Machine-learning estimates, not calculations

compound	theory	remark	ideal work of separation [J m⁻²]
Li(111)/YB$_6$(111) interface	surrogate r2SCAN+rVV10	-	1.35
Mo$_3$Ge(100)/Zr$_3$GeO$_8$(001) interface	surrogate r2SCAN+rVV10	this method failed a lab check: work of separation	2.43
NbAs(101)/CaBr$_2$(010) interface	surrogate r2SCAN+rVV10	this method failed a lab check: work of separation	0.64
NbTe$_4$(100)/VB(010) interface	surrogate r2SCAN+rVV10	-	2.34
TbTe(100)/InP(110) interface	surrogate r2SCAN+rVV10	this method failed a lab check: work of separation	0.83
R-3m NaTmS2(0001) on Pnma TlF3(101)	surrogate r2SCAN+rVV10	-	1.4
Ti$_2$GaC(0001)/CaHCl(001) interface	surrogate r2SCAN+rVV10	this method failed a lab check: work of separation	0.84
cubic CdS(100)/AgLaOS(001) interface	surrogate r2SCAN+rVV10	-	1.37
MnF$_2$(100)/GaPO$_4$(0001) interface	surrogate r2SCAN+rVV10	-	0.93
LaH$_2$(111)/SrZnF$_4$(112) interface	surrogate r2SCAN+rVV10	this method failed a lab check: work of separation	1.3
HfSi(110)/NiSi$_2$(110) interface	surrogate r2SCAN+rVV10	-	2.55
BaMgF$_4$(010)/ThCl$_4$(101) interface	surrogate r2SCAN+rVV10	-	0.41
P6/mmm YSi2(10-10) on C2/m Sr2Ru3O10(10-1)	surrogate r2SCAN+rVV10	-	4.2
Pmmn Ag3Sn(001) on P6/mmm HfB2(10-11)	surrogate r2SCAN+rVV10	-	2.08
hexagonal Co(0001)/Li$_3$Sb(100) interface	surrogate r2SCAN+rVV10	this method failed a lab check: work of separation	1.47
Fe$_3$Al(100)/Li(111) interface	surrogate r2SCAN+rVV10	-	1.93
Zr$_2$Ni(101)/PdCoO$_2$(01$\bar{1}$2) interface	surrogate r2SCAN+rVV10	-	4.07
TmN(100)/Cu$_3$TaS$_4$(100) interface	surrogate r2SCAN+rVV10	-	1.13
Ni$_3$Ge(110)/CdBr$_2$(0001) interface	surrogate r2SCAN+rVV10	this method failed a lab check: work of separation	0.85
Ta$_2$Si(211)/LiPd(0001) interface	surrogate r2SCAN+rVV10	-	3.72
Fddd TiGe2(010) on F-43m GaSb(111)A	surrogate r2SCAN+rVV10	this method failed a lab check: work of separation	1.31
WC(10$\bar{1}$1)/YGa$_2$(11$\bar{2}$0) interface	surrogate r2SCAN+rVV10	-	3.07
TmN(100)/ScN(100) interface	surrogate r2SCAN+rVV10	-	0.87
PdTe(10$\bar{1}$0)/SrHfO$_3$(001) interface	surrogate r2SCAN+rVV10	this method failed a lab check: work of separation	0.66
RuAl(110) on PdCoO2(01−12) (delafossite structure)	surrogate r2SCAN+rVV10	this method has passed no lab check, and failed one on pairs that react	2.81
ZnPtF$_6$(01$\bar{1}$2)/NaMgF$_3$(001) interface	surrogate r2SCAN+rVV10	-	0.96
LaRh(010)/Ni$_3$P(110) interface	surrogate r2SCAN+rVV10	-	2.38
Na(111)/rhombohedral LaAlO$_3$(10$\bar{1}$1) interface	surrogate r2SCAN+rVV10	this method failed a lab check: work of separation	0.81
CoCr$_2$O$_4$(100)/ThOTe(001) interface	surrogate r2SCAN+rVV10	-	1.35
Ce(111) on V-ended V3Si(001) (A15 structure)	surrogate r2SCAN+rVV10	this method has passed no lab check, and failed one on pairs that react	3.17
Fm-3m Rb2TeCl6(110) on F-43m InP(110)	surrogate r2SCAN+rVV10	-	0.34
I4/mmm In(001) on Fm-3m ScSb(100)	surrogate r2SCAN+rVV10	-	0.83